Estimated by a model fitted to DFT

At the surrogate r²SCAN+rVV10 level, PdTe(10-10) [P63/mmc] on a GaAs(110) [F-43m] substrate (remark: this method failed a lab check: work of separation) shows a work of separation of 0.96 J/m².

According to surrogate r²SCAN+rVV10, Nb(110) [Im-3m] on a ScGe(001) [Cmcm] substrate has a work of separation of 2.84 J/m².

At the surrogate r²SCAN+rVV10 level, P6222 NbSi2(10-10) on Fm-3m TaC(100) shows a work of separation of 2.48 J/m².

At the surrogate r²SCAN+rVV10 level, ZnGa2S4(100) [I-4] on a 4H SiC(11-20) substrate shows a work of separation of 1.29 J/m².

According to surrogate r²SCAN+rVV10, R-3m KHoS2(10-11) on Pnma YF3(111) has a work of separation of 0.88 J/m².

At the surrogate r²SCAN+rVV10 level, Pd2B(101) [Pnnm] on a Mo(110) [Im-3m] substrate shows a work of separation of 4.28 J/m².

At the surrogate r²SCAN+rVV10 level, SrAs(10-10) [P-62m] on a GeTe(110) [Fm-3m] substrate shows a work of separation of 0.96 J/m².

According to surrogate r²SCAN+rVV10, I4/mcm Ba3SiO5(001) on Fd-3m La2Sn2O7(100) has a work of separation of 2.4 J/m².